Ge₂O (P31m) by ML-r²SCAN+rVV10 → largest principal value of ωp 2.63 eV
Hg₂RuHf₃ (P4/mmm) by ML-DFT (r2SCAN) → largest principal value of ωp 3.81 eV
Ir₂Ag₆Co₃Fe₄ (R3m) by ML-DFT (r2SCAN) → largest principal value of ωp 5.59 eV
U4Fe2SnTeRu2 (Cm) by ML-DFT (r2SCAN) → largest principal value of ωp 1.93 eV
Sr2Hf5Ta2Ni2 (Pmm2) by ML-DFT (r2SCAN) → largest principal value of ωp 3.63 eV
Pt₄FeMg₃ (P4/mmm) by ML-DFT (r2SCAN) → largest principal value of ωp 5.67 eV
PbSnAg₅Se₇ (C2) by ML-r²SCAN+rVV10 → largest principal value of ωp 2.22 eV
Zn₄LaRu₂ (Immm) by ML-DFT (r2SCAN) → largest principal value of ωp 4.53 eV
Ba4Ni3C5 (C2/m) by ML-DFT (r2SCAN) → largest principal value of ωp 1.78 eV
Ag₂PSe₄ (I4̄2m) by ML-DFT (r2SCAN) → largest principal value of ωp 2.27 eV
LaO₂Cu₉ (P6₃/mmc) by ML-DFT (r2SCAN) → largest principal value of ωp 4.25 eV
SnPd₃La₂ (R3̄m) by ML-DFT (r2SCAN) → largest principal value of ωp 4.23 eV